Estimates, from a fitted model

Columns: ML-estimated heat conductivity [W/(cm K)]; ML-estimated fusion temperature [K]; ML-estimated bulk modulus B [gigapascals]
Co2CsAs2, 0.095 1342 46.6
Ba3SiS, 0.0065 1439 31.8
Rb6AlN3, 0.0099 810 26.5
Mn5Si0.17P0.83B2 (space group I4/mcm), 0.111 1695 171
NaTe5Ag9, 0.00216 1070 47.9
Ti0.3Zr0.7C, 0.313 3420 223
Mn2La2Ce2SiS10, 0.0110 1667 65
Co0.56Zn0.44Cr2S4, 0.0359 1585 92
PVS4 (space group P21/m), 0.0374 984 24.1
Ag15Yb2Rb3Se12, 0.00311 1155 43.6
InSiSe3, 0.0132 1055 36.7
InAl3K2F14, 0.0241 1108 56
SiAg2S3, 0.00274 1025 54
Ag5RbTe3, 0.00193 1039 34.6
Ag3GeP7, 0.0156 1039 69
AuRbSe2, 0.0068 854 18.1